Estimates, from a fitted model

# ML-estimated fundamental band gap [electronvolts]; ML-estimated thermal conductivity [W m⁻¹ K⁻¹]; ML-estimated average volume per atom [Å³/atom]; ML-estimated Debye temperature [K]
Bi$_2$Cl$_{12}$IRb$_4$ 2.5 0.34 32 144
LuAgI4O12 3.3 1.0 15.4 229
B$_6$ClLi$_3$O$_{10}$ 7.5 3.4 10.2 630
Cl$_6$FeSi 3.6 1.2 24 205
Cs$_2$SnI$_{4.33}$Cl$_{1.67}$ 1.6 0.40 41 103
Cs$_2$SnBr$_{3.22}$Cl$_{2.78}$ 3.5 0.57 34 120
ordered MgGe$_{0.5}$Si$_{0.5}$P$_2$ 2.1 14 21 417
WSe$_{1.8}$Te$_{0.2}$ 1.5 15 21 229
PTaTe$_6$ (C2/m) 0.46 1.6 31 142
Dy3Cd0.225Mg0.275SiS7 2.7 1.0 21 297
barium palladium sulfide BaPd$_2$S$_5$ 1.6 2.2 22 229
barium cobalt ruthenium oxide Ba$_2$CoRu$_2$O$_6$ 0.67 2.1 13.7 316
Cd$_{0.26}$Zn$_{0.5}$S$_{0.74}$Se$_{0.5}$ 2.2 1.5 22 250
Ag$_2$InP$_2$S$_7$ 2.2 0.66 22 216
cesium bismuth iron bromide Cs$_3$Bi$_{1.3}$Fe$_{0.7}$Br$_9$ 1.9 0.35 36 122
SrTeW2O9 3.8 1.3 13.7 291
Be$_4$CdGaInTe$_8$ 1.7 2.7 27 226
Cu0.02Ni0.98Se 0.24 10 15.7 283
GeO 2.0 6.4 15.0 380
Dy3YbS6 1.9 1.6 22 275
C$_2$F$_{17}$Ir$_3$ 3.0 2.2 12.9 209
Sc$_2$Si$_{1.96}$Ge$_{0.04}$O$_7$ 6.4 8 11.5 714
In$_4$SSb$_4$Zn 0.45 2.9 31 208
YTlS2 2.1 1.5 26 228
K0.8Rb0.2TbSe2 (R-3m) 2.9 2.2 29 227
lanthanum yttrium hydride La$_{0.46}$Y$_{0.54}$H$_3$ 2.3 3.8 10.4 442
Ga$_2$S$_6$SiSr 3.6 1.0 22 298
LiDy$_{0.0076}$Nb$_{0.3}$As$_{0.7}$O$_3$ 3.9 2.6 12.3 442
aluminum germanide Al$_{0.43}$Ge$_{0.57}$ 0.9 6.0 20 351
Fe0.03Co0.97O1.4H0.2 1.5 6.5 8.8 515
Sb$_2$Se$_{2.61}$S$_{0.39}$ 1.2 0.8 27 179
sodium magnesium beryllium arsenide NaMg$_{0.92}$Be$_{0.08}$As 1.3 2.8 23 326